Estimates, from a fitted model

Table. ML-estimated band gap [eV].
Cr3O3.2Se0.8 (C2/m, no. 12) 1.89
BaMo6Se8 0.63
I3InRb 2.09
Cd5O6Sr 2.61
Pr2Mo4O11 0.84
Ge0.97Ga0.03Te 0.71
CuO3TlZr 1.99
Al3PbSTe6Tl3 1.23
InAs0.95Sb0.05 0.36
Ba2Zr6B0.7Hg0.3Cl17 1.69
Al2CdHg4Se8 1.45
RbYTe2S4.5O1.5 2.03
AgDyTe2 (P-42_1m, no. 113) 1.20
K0.98Cs0.02F 10.46
P0.2HSb0.8Se4 1.80
Cu0.5Ti0.5Se3 (P2_1/m, no. 11) 0.76
CsPbBr0.5Cl2.5 2.84
BaGa2Te4 1.41
Ca3.75Hg3.75As4Cl6 1.92
CsTl0.2Ag0.8Br2 3.09
Sr0.98Mg0.02Se 3.90
Cu1.3Zn0.7O 1.98
NdSe6Y3 1.58
BaYAgO3 3.41
Cd0.07Hg0.93Se 0.58
La0.97Nd0.03PS4 3.49
P0.6Sb0.4 0.59
CdS3Zr 2.05
Ge3O6Te (C2/c, no. 15) 3.63
CrCsS2 1.65
CdLiN 1.02
Tl4(GeS4)3 2.21